Approximate values from a learned model (not simulated directly)

[ML-r2SCAN] amorphous Si66C34 oxide (remark: a learned potential made the glass): static dielectric constant = 3.74